Neither calculated nor measured, every value below is a machine-learned model's estimate of what the named method would find. Some random noise has been added.

What does ML-predicted r2SCAN+rVV10 give for the work of separation (relaxed separated slabs minus the joined interface, per unit area, with the impurity on its preferred side) of the Os(0001)-on-C-ended tungsten carbide-type WC(0001) interface carrying 1/4 ML of Cl (remark: this method has passed no lab check, and failed one on pairs that react)? 2.09 J/m2.
Density functional theory with ML-predicted r2SCAN+rVV10 puts the impurity-modified work of separation for Na(110) deposited over F at a coverage of 1.88 ML on N-ended ε-TaN-type TaN(11-21) (remark: this method has passed no lab check, and failed one on pairs that react) at 1.38 J/m2.
Turning to Zn(0001) on β-YF3-type YF3(010) with a sheet density of 7.2e14 F atoms per cm² trapped beneath the film (remark: not checked against measurements), the ML-predicted r2SCAN relaxed work of separation (impurity left on the energetically preferred surface) amounts to about 0.7 J/m2.
Turning to CuAu(101) on α-MoB-type MoB(112) with a sheet density of 9.1e14 Mg atoms per cm² where the two meet (remark: not checked against measurements), the ML-predicted r2SCAN work of adhesion (energy per area to part the interface into relaxed surfaces, leaving the impurity where the energy is lower) amounts to 2.33 J/m2.
The relaxed work of separation (cost per unit area of detaching the film, with the impurity on the more favourable face) for a film of Sr(001) on TiC(001) (rock salt structure) with 7.1 atoms/nm² of O at the interface (remark: this method has passed no lab check, and failed one on pairs that react), according to ML-predicted r2SCAN+rVV10, is 0.2 J/m².
We consider Pb(111) in contact with NaCl(110) (rock salt structure) across an interface containing P at 1.10 monolayer coverage (remark: this method failed a lab check: a work of adhesion's change between two substrates), for which the ML-predicted r2SCAN+rVV10 work of separation after relaxation is 0.34 J/m².
For the separation energy per unit area (after relaxation, impurity kept on the side that minimizes the energy) for Sn(100) on spinel-type ZnAl2O4(001) with 11.5 atoms of N per square nanometre where the two meet (remark: this method failed a lab check: a work of adhesion's change between two substrates), the ML-predicted r2SCAN+rVV10 value is 0.4 J/m2.
Density functional theory with ML-predicted r2SCAN puts the relaxed adhesion energy (work per area to split the interface, minimized over which surface keeps the impurity) for a film of In(101) on rock salt-type LiF(001) with S at an areal density of 5.4 nm^-2 at the interface (remark: not checked against measurements) at 0.17 J/m².
ML-predicted r2SCAN | the interface between Au(111) and C40-type TaSi2(11-21) containing 1 ML of N (remark: not checked against measurements) | relaxed separation work | about 0.4 J/m2
The separation energy per unit area (after relaxation, impurity kept on the side that minimizes the energy) for Rh(001) on monazite-type LaPO4(010) with H at 4.6 atoms per nm² where the two meet (remark: not checked against measurements), according to ML-predicted r2SCAN, is 0.3 J/m².
For the relaxed separation work (lower of the values for leaving the impurity on the film or on the substrate) for W(110) on rock salt-type NbC(110) with 10.6 Al atoms per square nanometre between them (remark: not checked against measurements), the ML-predicted r2SCAN value is about 3.4 J/m2.
According to ML-predicted r2SCAN, the work of separation after relaxation for the K(110)/C-ended ζ-Fe2N-type W2C(110) junction incorporating F at 1.33 monolayer coverage (remark: not checked against measurements) equals 0.8 J/m2.
The ML-predicted r2SCAN+rVV10 relaxed film-substrate work of separation for Pt(111)/B-ended rhenium diboride-type ReB2(0001) with 13.8 atoms/nm² of S between film and substrate (remark: this method has passed no lab check, and failed one on pairs that react) is 1.19 J/m².
Modelling Mo-ended rhombohedral MoB2-type MoB2(0001) coated with Bi(0001), with S impurities at 1.3e15 cm⁻² at the boundary (remark: this method has passed no lab check, and failed one on pairs that react) with ML-predicted r2SCAN+rVV10, one finds that the work of separation (relaxed, with the impurity staying on whichever surface gives the lower energy) is 0.41 J/m².
In ML-predicted r2SCAN, the relaxed interfacial work of separation associated with the NiAl(110)/TiO2-ended SrTiO3(001) (cubic perovskite structure) stack with O at 1/2 monolayer coverage between the layers (remark: not checked against measurements) is about 1.4 J/m².
The table lists the ML-predicted r2SCAN+rVV10 relaxed separation work for the Ag(001)-on-β-gallia-type Ga2O3(100) interface carrying O at an areal density of 2.8 nm^-2 (remark: this method failed a lab check: a work of adhesion's change between two substrates) as 0.78 J/m2.
For reference, the ML-predicted r2SCAN+rVV10 work of separation after relaxation for 4H-type SiC(11-20) coated with CuAu(101), with N at 3/4 monolayer coverage at the boundary (remark: this method failed its lab check) is 1.0 J/m2.
For the Rh(111)-on-orthorhombic perovskite-type SrHfO3(001) interface carrying 0.60 ML of O (remark: not checked against measurements), we find the ML-predicted r2SCAN relaxed work of separation (impurity left on the energetically preferred surface) to be 0.4 J/m².
